Approximate values: calculated results with some random noise added.

In the case of Mg migration by the vacancy mechanism in TiO2 (I41/amd, anatase, on Ti's site, paired with a vacancy of Ti, charge -6) (remark: The guest and the vacancy have formal charges of one sign, so they may repel, and be kept together only by the definition), the top of the highest hop in which the guest moves from approximate r2SCAN is about 2.04 eV.
For a system consisting of the N(O)-N(O) complex in zircon-type HfSiO₄, the approximate r2SCAN metastable transition level above valence band (0/-1) is 2.90 eV.
Result for the La(Al)-Zr(Al) complex in α-Al₂O₃, approximate HSE06 level, transition level above valence band (0/-1): about 6.95 eV.
Using approximate r2SCAN, we find that the transition level above valence band (-1/-2) for the W(Hf)-Y(Hf) complex in monoclinic HfO₂ (P2₁/c) is about 3.88 eV.
Applied to the β-(AlₓGa₁₋ₓ)₂O₃ (x = 0.625)/β-Al₁.₅In₀.₂₅Ga₀.₂₅O₃ heterojunction, (−201) orientation, at the in-plane lattice constant of β-Al₁.₅Ga₀.₅O₃, approximate dielectric-dependent hybrid with spin–orbit coupling gives the electron barrier from the first layer into the second as about -0.31 eV.
The approximate r2SCAN number for the segregation energy (from the interior of Si) of substitutional Pb on Ge or Si sites at the Si₀.₇₅Ge₀.₂₅/Si(001) interface (1.69×10¹⁴ cm⁻²) (remark: the alloy is an ordered stand-in) is about -0.04 eV.
Approximate HSE06 predicts the migration barrier (within the (0 0 1) plane) for diffusion of the Cd(Be)-V(Be) complex in wurtzite BeO (2- charge state) to be about 2.18 eV.
When diffusion of the Ga(Ni)-V(Ni) complex in fcc Ni is treated with approximate r2SCAN, the activation energy of diffusion is about 2.78 eV.
Approximate r2SCAN puts the solute-vacancy binding energy (positive if they attract) for diffusion of the Mo(Ag)-V(Ag) complex in fcc Ag at 0.0 eV.
System: the F(O)-La(Hf) complex in monoclinic HfO₂; functional: approximate r2SCAN; metastable transition level above valence band (0/-1): about 5.29 eV.
